crystal, space group, system, method, ΔH_sol (elemental solute reference) [eV]
A15 W, -, isolated Co solute atom, ML-DFT (r2SCAN), 0.76
Os, Im-3m, isolated Cu solute atom, ML-DFT (r2SCAN), 1.11